Estimated by a model fitted to DFT

Within surrogate HSE06, Be on the Ge sublattice as a nearest neighbour of substitutional C on the O site in alpha-quartz GeO2 in P3121 is found to have a binding energy (positive if they attract) (Be_Ge(0) + C_O(0) → Be_Ge–C_O(0)) of 4.08 eV.
W on Hf's site next to interstitial Mn in ferroelectric orthorhombic HfO2 was studied in ML-estimated HSE06, where its binding energy at E_F = mid-gap equals 0.55 eV.
Within ML-HSE06, a fluorine atom at an interstitial site beside substitutional cadmium on the silicon sublattice in α-quartz SiO2 is found to have a reaction energy gain for Cd_Si(-2) + F_i(-1) → Cd_Si–F_i(-3) of -1.15 eV.
Within ML-estimated r2SCAN, interstitial ruthenium diffusion in ZrO2 in P21/c (monoclinic, charge 0) is found to have a migration energy of 2.47 eV.
Interstitial P atoms, q = 0 in Ge (diamond-cubic) was studied in surrogate HSE06, where its hopping barrier for long-range diffusion equals 0.5 eV.
Within surrogate HSE06, Cl on P's site next to Zr on In's site in zinc-blende InP in F-43m (remark: shallow levels aren't counted) is found to have an energy of the +3/+1 transition above the valence band top of 0.66 eV.
Migration of interstitial Nb in GaSb in F-43m (zinc-blende, charge +2) was studied in estimated r2SCAN, where its rate-limiting migration barrier equals 1.49 eV.
Within estimated HSE06, a complex of Zr on the O sublattice and an empty O lattice site at nearest-neighbour separation in HfZrO4 in Pc (an ordered alloy) is found to have a binding energy associated with Zr_O(-2) + v_O(-1) → Zr_O–v_O(-3) of 1.22 eV.